Calculated results with some random noise added

approximate HSE06 gives the nearest-neighbour pair of the O vacancy and a vacant O site in polar orthorhombic HfO2 a binding energy at E_F = the conduction band's bottom of 0.66 eV.